Machine-learning estimates, not calculations

orthorhombic Bi2GeO5(100) grown on loellingite FeAs2(010)
functional: surrogate r2SCAN+rVV10
work of separation (WoS): 1.13 J m⁻²

cubic Rb2Te(110) grown on β-SiB3(010)
functional: surrogate r2SCAN+rVV10
work of separation (WoS): 1.21 J m⁻²

monoclinic Nb2Se(100) grown on trigonal SiTe2(0001)
functional: surrogate r2SCAN+rVV10
work of separation (WoS): 1.24 J m⁻²

Ni(001) on Ti-ended Ti3AlC2(0001) (312 MAX structure)
functional: surrogate r2SCAN+rVV10
remark: this method has passed no lab check, and failed one on pairs that react
interfacial cleavage energy: 5.29 J m⁻²

hexagonal C(0001) grown on zinc-blende ZnTe(110)
functional: surrogate r2SCAN+rVV10
remark: this method failed a lab check: work of separation
work of separation (WoS): 0.24 J m⁻²

Fm-3m LaSe(100) on Pm-3n Mo3Ge(100)
functional: surrogate r2SCAN+rVV10
work of separation (WoS): 2.08 J m⁻²

cubic V3Si(110) grown on perovskite GdScO3(100)
functional: surrogate r2SCAN+rVV10
remark: this method failed a lab check: work of separation
work of separation (WoS): 2.59 J m⁻²

cubic TmAu(100) grown on tetragonal TiAlN2(001) [rock salt (100)]
functional: surrogate r2SCAN+rVV10
work of separation (WoS): 2.35 J m⁻²

hexagonal Hf2S(0001) grown on tetragonal Ba2Nb5O9(001)
functional: surrogate r2SCAN+rVV10
work of separation (WoS): 2.83 J m⁻²

perovskite Ti3AlC(110) grown on tetragonal InGaP2(112) [zincblende (110)]
functional: surrogate r2SCAN+rVV10
remark: this method failed a lab check: work of separation
work of separation (WoS): 3.11 J m⁻²

tetragonal Rb2HgO2(001) grown on ilmenite-type CaSnO3(01-12)
functional: surrogate r2SCAN+rVV10
work of separation (WoS): 0.87 J m⁻²

cubic DyH2(111) grown on orthorhombic InI(001)
functional: surrogate r2SCAN+rVV10
remark: this method failed a lab check: work of separation
work of separation (WoS): 0.77 J m⁻²